Learned estimates of DFT results for materials that may not exist:

## Sr₀.₅Pb₀.₅Ti₀.₂₅Ge₀.₇₅O₃/Y₀.₅La₀.₅ScO₃ heterojunction, pseudomorphic on La₀.₅Y₀.₅ScO₃(001)
an ML model of a dielectric-dependent hybrid with spin–orbit coupling results
remark: this method failed a lab check
electron barrier from the first layer into the second: 2.58 eV

## BaSnO3/K0.5Ag0.5TaO3 on BiScO3(001)
an ML model of a dielectric-dependent hybrid with spin–orbit coupling results
remark: this method failed a lab check
electron barrier from the first layer into the second: 0.64 eV

## SrTi₀.₂₅Sn₀.₇₅O₃/SrSnO₃ heterojunction, pseudomorphic on Sr₀.₅Pb₀.₅SnO₃(001)
an ML model of a dielectric-dependent hybrid with spin–orbit coupling results
remark: this method failed a lab check
electron barrier from the first layer into the second: -1.04 eV

## PbTiO₃/LaGaO₃ heterojunction, pseudomorphic on SrTiO₃(001)
an ML model of a dielectric-dependent hybrid with spin–orbit coupling results
remark: this method failed a lab check
electron barrier from the first layer into the second: 2.13 eV